Estimated by a model fitted to DFT

{"formula": "cubic SrPd2(100) covered by L21 Co2MnAl(110)", "xc": "surrogate r²SCAN+rVV10", "work of separation [J/m²]": 2.8}
{"formula": "cubic TiN(100) covered by tetragonal CuAl2(211)", "xc": "surrogate r²SCAN+rVV10", "work of separation [J/m²]": 1.45}
{"formula": "P63/mmc Ta2AlC(0001) on P63/mmc WS2(0001)", "xc": "surrogate r²SCAN+rVV10", "remark": "this method failed a lab check: work of separation", "work of separation [J/m²]": 2.19}
{"formula": "cubic ZnSe2(110) covered by antiperovskite K3AuO(110)", "xc": "surrogate r²SCAN+rVV10", "work of separation [J/m²]": 1.05}
{"formula": "tetragonal Ta2Si(112) covered by orthorhombic PtGe2(110)", "xc": "surrogate r²SCAN+rVV10", "work of separation [J/m²]": 3.36}
{"formula": "Pm-3m LaSn3(110) on Fm-3m K2SnCl6(100)", "xc": "surrogate r²SCAN+rVV10", "remark": "this method failed a lab check: work of separation", "work of separation [J/m²]": 0.72}
{"formula": "Al(111) bonded to spinel-structured ZnGa2O4(001)", "xc": "surrogate r²SCAN+rVV10", "remark": "this method failed a lab check: a work of adhesion's change between two substrates", "work of separation [J/m²]": 1.25}
{"formula": "P63/mmc Zr2InN(10-10) on R-3m MgAl2Se4(0001)", "xc": "surrogate r²SCAN+rVV10", "remark": "this method failed a lab check: work of separation", "work of separation [J/m²]": 0.52}